Co1 Nb1 Si1 (P6/m), (20-21) face by ML-BEEF-vdW, on RPBE's structures => ΔE_CO* (BEEF-vdW) -2.17 eV
Ca4 La6 Zr7 (Im-3m), (1 1 1) face by ML-RPBE => H adsorption energy (RPBE) -0.83 eV
Ga1 Hg1 Tc1 W3 (C2/m), (1 1 2) face by ML-RPBE => N adsorption energy (RPBE) -1.01 eV
C1 Ga1 Zr3 (Cmcm), (1 3 0) face by ML-r2SCAN => O adsorption energy (r2SCAN) -3.32 eV
Cu1 Hg1 (P4/mmm), (1 1 0) face by ML-r2SCAN => H2O adsorption energy (r2SCAN) -0.11 eV
HfNbV4 (F-43m), (311) surface by ML-BEEF-vdW, on RPBE's structures => ΔE_CO* (BEEF-vdW) -3.24 eV
Al1 As6 Li1 Mg1 Si3 (Cc), (0 1 0) face by ML-r2SCAN => H adsorption energy (r2SCAN) -0.16 eV
MgVIn2 (P-1), (-111) surface by ML-r2SCAN => H adsorption energy (r2SCAN) -0.41 eV
La2 Mg1 N1 (Cmcm), (0 0 1) face by ML-RPBE => adsorption energy of CO calculated with the RPBE functional -1.70 eV
antiperovskite Ce3AlC, (1 0 0) face by an ML model of the study of adsorption in HSE06+D4 (starting from r²SCAN's structures) => E_ads of CO (HSE06+D4) -2.84 eV
PdGe (Pnma), (011) surface by ML-r2SCAN => H adsorption energy (r2SCAN) -0.16 eV
Pd5 Pt1 Si1 (P4/mmm), (1 1 2) face by ML-r2SCAN => H adsorption energy (r2SCAN) -0.69 eV
Dy4 Ge1 Pd3 (C2/m), (1 0 -1) face by ML-RPBE => N adsorption energy (RPBE) -1.00 eV
Pd1 Sn4 Sr1 (Cmcm), (1 3 0) face by ML-RPBE => adsorption energy of CH3 calculated with the RPBE functional 0.98 eV
magnesium indate (Fd-3m), (1 0 0) face by ML-RPBE => N adsorption energy (RPBE) 2.74 eV
Sn2 U1 (P6/mmm), (20-21) face by ML-RPBE => H adsorption energy (RPBE) 0.04 eV